Estimated by a model fitted to DFT

Crystal & Functional & Remark & Ideal work of separation [J/m^2] \\
\hline
orthorhombic SrBi₂Ta₂O₉ (100) on top of orthorhombic Na₃AgO₂ (001) & ML-predicted r²SCAN+rVV10 & - & 0.66 \\
P4/mmm Sr2Nb5O9(001) on Fm-3m CaSe(100) & ML-predicted r²SCAN+rVV10 & this method failed a lab check: work of separation & 1.5 \\
orthorhombic InPO₄ (011) on top of orthorhombic BaI₂ (100) & ML-predicted r²SCAN+rVV10 & - & 1.14 \\
La (111)/ZrO₂ (001) (baddeleyite structure) stack & ML-predicted r²SCAN+rVV10 & this method failed a lab check: a work of adhesion's change between two substrates & 1.87 \\
hexagonal MoS₂ (0001) on top of α-AlAsO₄ (0001) & ML-predicted r²SCAN+rVV10 & - & 0.34 \\
tetragonal Hf₂Ge (211) on top of cubic LuPd (100) & ML-predicted r²SCAN+rVV10 & - & 3.09 \\
C15 PrMg₂ (100) on top of delafossite PtCoO₂ (11-20) & ML-predicted r²SCAN+rVV10 & - & 3.68 \\
fcc Co (111) on top of rhombohedral SnSb₂Te₄ (0001) & ML-predicted r²SCAN+rVV10 & this method failed a lab check: work of separation & 1.33 \\
tetragonal NbTe₄ (100) on top of α-V₃S (110) & ML-predicted r²SCAN+rVV10 & - & 1.4 \\
Ga (010)/Al-ended AlB₂ (0001) (aluminium diboride structure) stack & ML-predicted r²SCAN+rVV10 & this method has passed no lab check, and failed one on pairs that react & 1.75 \\
δ-Ni₂Si (101) on top of orthorhombic PtSi (101) & ML-predicted r²SCAN+rVV10 & - & 3.55 \\
D03 Fe₃Al (100) on top of fcc Au (100) & ML-predicted r²SCAN+rVV10 & - & 3.88 \\
rhombohedral RbHoS₂ (0001) on top of hexagonal LaSeF (10-12) & ML-predicted r²SCAN+rVV10 & - & 0.47 \\
C15 ScNi₂ (110) on top of cation-ordered rock-salt Li₃NbO₄ (110) & ML-predicted r²SCAN+rVV10 & this method failed a lab check: work of separation & 1.7 \\
orthorhombic Nb₅B₆ (010) on top of bcc Mo (111) & ML-predicted r²SCAN+rVV10 & - & 4.75 \\
tetragonal Nb₃Si (100) on top of D0a TaNi₃ (001) & ML-predicted r²SCAN+rVV10 & - & 4.28 \\
La (001)/Y₂Si₂O₇ (110) (thortveitite structure) stack & ML-predicted r²SCAN+rVV10 & this method failed a lab check: a work of adhesion's change between two substrates & 1.17 \\
orthorhombic Ta₅B₆ (010) on top of hexagonal AlB₂ (10-11) & ML-predicted r²SCAN+rVV10 & - & 3.42 \\
P63/mmc Cr2AlC(0001) on P42/nmc ZrO2(100) & ML-predicted r²SCAN+rVV10 & this method failed a lab check: work of separation & 1.91 \\
hexagonal PbI₂ (0001) on top of orthorhombic SnS (100) & ML-predicted r²SCAN+rVV10 & - & 0.24 \\
TaN (10-10) (P-6m2) on top of pyrite-type RuTe₂ (100) & ML-predicted r²SCAN+rVV10 & this method failed a lab check: work of separation & 0.64 \\
Fm-3m DyH2(111) on Fm-3m CaTe(100) & ML-predicted r²SCAN+rVV10 & this method failed a lab check: work of separation & 0.7 \\
orthorhombic W₂C (010) on top of orthorhombic ZnSb (100) & ML-predicted r²SCAN+rVV10 & this method failed a lab check: work of separation & 2.37 \\
hexagonal Si₃N₄ (10-10) on top of perovskite KMgH₃ (110) & ML-predicted r²SCAN+rVV10 & - & 1.19 \\
Ce (111)/Ti-ended Ti₃AlC₂ (0001) (312 MAX structure) stack & ML-predicted r²SCAN+rVV10 & this method has passed no lab check, and failed one on pairs that react & 2.9 \\
B2 TiRe (111) on top of rock-salt NdTe (100) & ML-predicted r²SCAN+rVV10 & - & 2.53 \\
Fd-3m SrPd2(110) on Fd-3m ZrMo2(110) & ML-predicted r²SCAN+rVV10 & - & 4.04 \\
Fm-3m Al(100) on Im-3m Ta(110) & ML-predicted r²SCAN+rVV10 & - & 4.39 \\
tetragonal PtS (101) on top of SnSe (010) (Cmcm) & ML-predicted r²SCAN+rVV10 & - & 0.7 \\
Rh (111)/LiTaO₃ (11−20) (lithium niobate structure) stack & ML-predicted r²SCAN+rVV10 & this method failed a lab check: a work of adhesion's change between two substrates & 1.34 \\
Pm-3m SrHg(110) on I4/mcm KInTe2(211) & ML-predicted r²SCAN+rVV10 & this method failed a lab check: work of separation & 0.94 \\
L12 HfIr₃ (100) on top of orthorhombic BaB₂Se₆ (001) & ML-predicted r²SCAN+rVV10 & this method failed a lab check: work of separation & 2.44 \\